Estimates for ideal, clean interfaces

Pm$\bar{3}$m NdZn(100) on top of Pbca hafnium oxide (010) | ML-estimated r2SCAN+rVV10 (remark: this method failed a lab check: work of separation) | ideal work of separation (W$_{sep}$): 2.2 J/m²
Pm$\bar{3}$m Cu$_3$Au(111) on top of Fm$\bar{3}$m yttrium dihydride (110) | ML-estimated r2SCAN+rVV10 | ideal work of separation (W$_{sep}$): 2 J/m²
Pnma Ir3Si4(100) on P3121 GeO2(10-10) | ML-estimated r2SCAN+rVV10 (remark: this method failed a lab check: work of separation) | ideal work of separation (W$_{sep}$): 2.8 J/m²
P6$_3$/mmc magnesium(0001) on top of Fd$\bar{3}$m LaRu$_2$(110) | ML-estimated r2SCAN+rVV10 | ideal work of separation (W$_{sep}$): 2.4 J/m²
Fm$\bar{3}$m Co$_2$MnSi(110) on top of Pnma Pd$_3$B(001) | ML-estimated r2SCAN+rVV10 | ideal work of separation (W$_{sep}$): 3.7 J/m²
thallium(0001)/molybdenum trioxide (100) interface | ML-estimated r2SCAN+rVV10 (remark: this method failed a lab check: a work of adhesion's change between two substrates) | separation work: 0.8 J/m²
Fm$\bar{3}$m rhodium(110) on top of P3$_1$21 bismuth phosphate (10$\bar{1}$0) | ML-estimated r2SCAN+rVV10 (remark: this method failed a lab check: work of separation) | ideal work of separation (W$_{sep}$): 1.3 J/m²
P6$_3$/mmc nickel antimonide (10$\bar{1}$1) on top of Fm$\bar{3}$m vanadium nitride (100) | ML-estimated r2SCAN+rVV10 | ideal work of separation (W$_{sep}$): 2.3 J/m²
I4$_1$/a strontium molybdate (101) on top of Fm$\bar{3}$m lithium sulfide (111) | ML-estimated r2SCAN+rVV10 | ideal work of separation (W$_{sep}$): 0.7 J/m²
nickel monoaluminide (110)/Ta-terminated ditantalum nitride (10$\bar{1}$1) interface | ML-estimated r2SCAN+rVV10 (remark: this method has passed no lab check, and failed one on pairs that react) | separation work: 4 J/m²
P-31m Ta2N(0001) on P63/mmc Sm(0001) | ML-estimated r2SCAN+rVV10 | ideal work of separation (W$_{sep}$): 3.5 J/m²
Fm$\bar{3}$m cobalt(100) on top of Fm$\bar{3}$m neodymium monosulfide (100) | ML-estimated r2SCAN+rVV10 | ideal work of separation (W$_{sep}$): 2 J/m²
P4/mmm iron platinum (101) on top of Pnma nickel monosilicide (011) | ML-estimated r2SCAN+rVV10 | ideal work of separation (W$_{sep}$): 3.1 J/m²
I$\bar{4}$2d CuPN$_2$(101) on top of F$\bar{4}$3m cadmium selenide (110) | ML-estimated r2SCAN+rVV10 | ideal work of separation (W$_{sep}$): 1.1 J/m²
P-421c Pd4Se(100) on P63/mmc MgMoN2(10-10) | ML-estimated r2SCAN+rVV10 (remark: this method failed a lab check: work of separation) | ideal work of separation (W$_{sep}$): 2.3 J/m²
R-3m RbLuS2(0001) on Fm-3m CaO(100) | ML-estimated r2SCAN+rVV10 | ideal work of separation (W$_{sep}$): 0.2 J/m²
R$\bar{3}$ ZnPtF$_6$(01$\bar{1}$2) on top of Pbcn bismuth vanadate (010) | ML-estimated r2SCAN+rVV10 | ideal work of separation (W$_{sep}$): 0.8 J/m²
Fm$\bar{3}$m rhodium(110) on top of Pnma germanium selenide (100) | ML-estimated r2SCAN+rVV10 (remark: this method failed a lab check: work of separation) | ideal work of separation (W$_{sep}$): 3 J/m²
Cmcm ScGe(111) on Fd-3m TiW(110) [bcc (110)] | ML-estimated r2SCAN+rVV10 | ideal work of separation (W$_{sep}$): 3.6 J/m²
Pnma ZrPtGe(100) on F-43m ZnS(110) | ML-estimated r2SCAN+rVV10 (remark: this method failed a lab check: work of separation) | ideal work of separation (W$_{sep}$): 2 J/m²
Pm$\bar{3}$m MgPd(110) on top of P6$_3$/mmc molybdenum ditelluride (0001) | ML-estimated r2SCAN+rVV10 (remark: this method failed a lab check: work of separation) | ideal work of separation (W$_{sep}$): 0.9 J/m²
Fm$\bar{3}$m sodium hydride (100) on top of R$\bar{3}$m boron suboxide (01$\bar{1}$2) | ML-estimated r2SCAN+rVV10 | ideal work of separation (W$_{sep}$): 1.5 J/m²
R$\bar{3}$m RbLuS$_2$(0001) on top of P6$_3$mc zinc sulfide (0001)A | ML-estimated r2SCAN+rVV10 | ideal work of separation (W$_{sep}$): 0.2 J/m²
Pm$\bar{3}$n V$_3$Sn(100) on top of F$\bar{4}$3m boron arsenide (110) | ML-estimated r2SCAN+rVV10 (remark: this method failed a lab check: work of separation) | ideal work of separation (W$_{sep}$): 2.6 J/m²